Neural-network predictions for materials that may not exist (not calculations):

| Compound | Space group | Functional | Remark | Result |
|---|---|---|---|---|
| CuIn3P2S2 | P-4m2 | ML-r2SCAN | - | orientation-averaged linear expansion coefficient α(300 K) 7 ×10⁻⁶ K⁻¹ |
| rhodium iridium germanide (Rh3IrGe2) | P4/mmm, #123 | ML-HSE06 | - | estimated energy gap 0.0 eV |
| solid solution of manganese in copper at a temperature of 700 K | - | ML-r2SCAN | - | grain-boundary segregation free energy ΔG_seg -0.2 eV |
| amorphous B67N33 at 2.518 g/cm³ | - | ML-r2SCAN+rVV10 | a learned potential made the glass | E_form -0.5 eV per atom |